Machine-learning estimates, not calculations

According to ML-predicted HSE06, interstitial Cr next to interstitial H in rutile GeO2 [P42/mnm] (remark: shallow levels aren't counted) has a trap level Et − Ev (+1/+2) of 2.52 eV.

According to ML-estimated HSE06, an interstitial chromium atom neighboring a vacancy on the hafnium sublattice in monoclinic hafnium oxide has a pairing energy for neutral pair from neutral constituents (positive means attraction) of 7.94 eV.

According to surrogate HSE06, a gallium-on-silicon substitution neighboring a beryllium-on-silicon substitution in β-silicon carbide has a pairing energy for Be_Si′ + Ga_Si′ -> (Be_Si–Ga_Si)′′ (positive means attraction) of -0.38 eV.

At the ML-HSE06 level, an interstitial nickel atom neighboring a niobium-on-hafnium substitution in hafnon (hafnium silicate) shows a pairing energy for EF at the CBM (positive means attraction) of 0.04 eV.